# Predictions of a model fitted to DFT for materials that may not exist (not calculations)

With ML-RPBE, we obtain for the (0001) surface of SnRu3Co2 (P-3m1) a N adsorption energy (RPBE) of -0.29 eV.

Calculations on the (112) surface of Y5Ge4 (Pnma) with ML-BEEF-vdW, on RPBE's structures yield an E_ads(O) from BEEF-vdW of -3.08 eV.

With ML-r2SCAN, we obtain for the (01-12) surface of CoNi2Lu (R-3m) a r²SCAN adsorption energy of CO of -2.41 eV.

With ML-RPBE, we obtain for the (100) surface of Nb3HfC3 (I4_132) an O adsorption energy (RPBE) of -2.29 eV.

With ML-r2SCAN, we obtain for the (10-10) surface of Bi3Au2 (P6_3/mmc) a meta-GGA (r2SCAN) adsorption energy for *H of 0.25 eV.

With an ML model of the study of adsorption in HSE06+D4 (starting from r2SCAN's structures), we obtain for the (10-4) surface of Pt3Se4 (P2/m) an E_ads(H) from HSE06+D4 of -0.24 eV.

With an ML model of the study of adsorption in HSE06+D4 (starting from r2SCAN+rVV10's structures), we obtain for the (100) surface of C2H8ClN5O (P-1) an E_ads(O) from HSE06+D4 of 3.02 eV.

With ML-RPBE, we obtain for the (100) surface of CaPtAl2Si (I4mm) a Cl adsorption energy (RPBE) of -1.88 eV.

Calculations on the (11-21) surface of GaNiZr (P-62c) with ML-RPBE yield an E_ads of OH (RPBE) of -1.59 eV.

With ML-RPBE, we obtain for the (011) surface of Ir2Ag2Br7 (Imma) a H adsorption energy (RPBE) of -0.34 eV.

Calculations on the (0001) surface of Th2CBi2 (R-3m) with an ML model of the study of adsorption in HSE06 (starting from r2SCAN's structures) yield a DFT-HSE06 adsorption energy of atomic oxygen of 1.24 eV.

With an ML model of the study of adsorption in HSE06 (starting from r2SCAN's structures), we obtain for the (11-20) surface of Nb2Rh4O13 (P63/m) a DFT-HSE06 adsorption energy of atomic hydrogen of -1.93 eV.

With ML-RPBE, we obtain for the (100) surface of Rb2Mo3O9 (I23) a N adsorption energy (RPBE) of 1.06 eV.

With an ML model of the study of adsorption in HSE06+D4 (starting from r2SCAN's structures), we obtain for the (0001) surface of Ni2N (R-3m) an E_ads(F) from HSE06+D4 of -0.29 eV.

Calculations on the (10-10) surface of ErIr3Ni2 (P6/mmm) with ML-r2SCAN yield a r²SCAN adsorption energy of H2O of -1.07 eV.

With ML-r2SCAN, we obtain for the (112) surface of Fe2ZrGeC (Cmcm) a r²SCAN adsorption energy of CO of -2.17 eV.

With ML-RPBE, we obtain for the (100) surface of MnTe2 (Pa-3) a N adsorption energy (RPBE) of 1.87 eV.

With ML-r2SCAN, we obtain for the (311) surface of Ir5Ta4Zr (P4/mmm) a r²SCAN adsorption energy of H2O of -0.97 eV.

With ML-r2SCAN, we obtain for the (001) surface of InFeCu2S4 (I-42m) a meta-GGA (r2SCAN) adsorption energy for *H of 0.63 eV.

With ML-r2SCAN, we obtain for the (01-12) surface of Ca2Ni3SbO8 (R-3m) a meta-GGA (r2SCAN) adsorption energy for *H of -1.38 eV.

With ML-RPBE, we obtain for the (001) surface of Ni13Ga2Se5 (I4/m) a H adsorption energy (RPBE) of -0.06 eV.

With an ML model of the study of adsorption in HSE06 (starting from r2SCAN's structures), we obtain for the (101) surface of Ta4AlS8 (Ibam) a DFT-HSE06 adsorption energy of atomic hydrogen of -0.63 eV.

Calculations on the (110) surface of SnSi (F-43m) with an ML model of the study of adsorption in HSE06+D4 (starting from r2SCAN's structures) yield an adsorption energy E_ads of H2O calculated using HSE06 with the D4 dispersion correction of -0.81 eV.

Calculations on the (001) surface of K2MgCaGe2 (P-4m2) with ML-RPBE yield an E_ads of OH (RPBE) of -0.48 eV.

With ML-RPBE, we obtain for the (031) surface of TlO (Pmmn) an E_ads of CO (RPBE) of -0.20 eV.

With an ML model of the study of adsorption in HSE06 (starting from r2SCAN's structures), we obtain for the (111) surface of ScPd2Bi (Fm-3m) a H2O adsorption energy (HSE06) of -0.59 eV.

With ML-RPBE, we obtain for the (0001) surface of PdGe (P6_3/mmc) a H adsorption energy (RPBE) of 0.09 eV.

With ML-RPBE, we obtain for the (10-12) surface of YbZn2As2 (P-3m1) a N adsorption energy (RPBE) of 0.94 eV.

With ML-RPBE, we obtain for the (010) surface of Sc12Zr5Y18N35 (Pm) a N adsorption energy (RPBE) of 0.21 eV.

Calculations on the (110) surface of In2CdGeP4 (Pmn2_1) with an ML model of the study of adsorption in HSE06+D4 (starting from r2SCAN+rVV10's structures) yield an E_ads(H) from HSE06+D4 of 0.40 eV.

Calculations on the (001) surface of Ga4Sr3Ge2 (C2/m) with ML-r2SCAN yield a r²SCAN adsorption energy of OH of -1.76 eV.

With ML-RPBE, we obtain for the (110) surface of AlRh (Pm-3m) a C adsorption energy (RPBE) of 3.14 eV.